Estimates for ideal, clean interfaces

## Ag(100)/Cu(110)
surrogate r2SCAN+rVV10 results
work of interfacial separation: 2.5 J/m^2

## cubic ZnS(100)/AgScSe2(10-14)
surrogate r2SCAN+rVV10 results
work of interfacial separation: 0.9 J/m^2

## Li(110) deposited on rock salt-type ScN(001)
surrogate r2SCAN+rVV10 results
remark: this method failed its lab check
work of separation (WoS): 1.14 J/m^2

## Ir3Ge7(100)/TiIr3(100)
surrogate r2SCAN+rVV10 results
work of interfacial separation: 4.15 J/m^2